Values estimated by a neural network for known or invented materials

[ML-r²SCAN with HSE06 band edges] AgBiF4 in I4/mcm, Bi_Ag defect, growth conditions most conducive to defect formation (remark: further charges may be stable): formation energy with Fermi level in mid gap = 1.78 eV
[ML-r²SCAN with HSE06 band edges] Mg2FeWO6 in P1, W_Mg defect, growth conditions most conducive to defect formation (remark: further charges may be stable): formation energy with Fermi level in mid gap = 1.59 eV
[an ML model of a dielectric-dependent hybrid + SOC] K0.5Ag0.5NbO3/Y0.5Bi0.5ScO3 heterojunction on K0.5Ag0.5TaO3(001) (remark: this method failed a lab check): hole barrier from the first layer into the second = -0.56 eV
[ML-r2SCAN] (02-21) Li12Sc6In surface in R-3: work function = 3.13 eV
[ML-r²SCAN+rVV10] FrLuSe2 in P2/m (remark: without LO-TO splitting): highest zone-center phonon frequency = 186 cm⁻¹
[ML-r2SCAN] a-HfO2 with a crystalline IrW overlayer (remark: a learned potential made the glass): unrelaxed work of separation = 2.91 J/m²
[ML-r2SCAN] La3NiAu2Zn3 in P-62m: plasma frequency = 3.61 eV
[ML-r2SCAN] YTlSn in I41/amd: plasma frequency = 4.13 eV
[ML-r2SCAN] LiSrC3O3N3 in C2/c: estimated band gap = 4.81 eV
[ML-r²SCAN+D3] a-S49Ge34Sn13Se4 (remark: a learned potential made the glass): formation energy = -0.26 eV/atom
[ML-r²SCAN+rVV10 with HSE06 band edges] rhombohedral NaInSe2(10-14)/tetragonal LaOCl(001) heterointerface: valence offset (film less substrate) = 2.18 eV
[ML-r2SCAN] a-ZrO2 with a crystalline Zr3TaN4 overlayer (remark: a learned potential made the glass; this method failed a lab check): effective work function = 3.73 eV
[ML-r2SCAN] TaZn in Pmmn: formation energy = -0.03 eV per atom
[ML-r2SCAN] (001) Zn2Ti3Sb2O13 surface in P-1: ionization potential = 7.29 eV
[an ML model of a learned potential] a-Si0.98Al0.02O1.06N0.62: density = 2.60 g/cm³
[ML-HSE06+D3] GaSeCl in Pmn21: estimated band gap = 3.77 eV
[ML-r²SCAN+rVV10] a-Y2O3-Ga2O3-La2O3-ZrO2 (molar ratio 37.3:23.6:20.9:18.2) (remark: a learned potential made the glass): formation energy = -3.36 eV/atom
[ML-r²SCAN+rVV10] orthorhombic LaRh(010) on trigonal MgO2H2(0001) (remark: this method failed a lab check): work of separation = 0.48 J/m²
[ML-r²SCAN with HSE06's shift] a-TiO2-SiO2 (35 mol% SiO2, balance TiO2) (remark: a learned potential made the glass; this method failed a lab check): estimated Tauc gap = 4.31 eV
[ML-HSE06] LaNiB5O10 in P21/c: estimated band gap = 5.54 eV
[ML-HSE06] YAuS2 in P63/mmc: shear modulus = 13.1 GPa
[ML-r2SCAN] InGeO2 in R3m, (11-20) surface: work function = 4.20 eV
[ML-r2SCAN] Mg3WP4 in Pbam: bulk modulus = 75 GPa
[ML-r²SCAN and HSE06] BaCuTe4O10 in P4/ncc: static dielectric constant = 15.3
[ML-r2SCAN] CaHf10Ni4SnPt4 in Pnnm: plasma frequency = 2.36 eV
[ML-r2SCAN] Lu2VGa8 in P42/mmc: estimated band gap = 0.00 eV
[ML-HSE06] BaSnOSe in Pnma, (013) surface, from the bulk band edges: ionization potential = 4.50 eV
[ML-r²SCAN+rVV10 with HSE06 band edges] cubic KBr(100)/hexagonal BaAgP(0001) heterointerface: valence offset (film less substrate) = -4.94 eV
[ML-r2SCAN] Nb15TcC16 in I4mm: shear modulus = 201 GPa
[ML-r2SCAN] Ca3Ga3SbSi2O14 in P321: electronic permittivity = 3.16
[ML-r2SCAN] film of PtAl2 on In2AsP(110): interface energy = 0.80 J/m²
[ML-r2SCAN] CuMg14AlO16 in Pmmm, at 300 kelvin: isotopically pure lattice thermal conductivity = 10.7 W/(m K)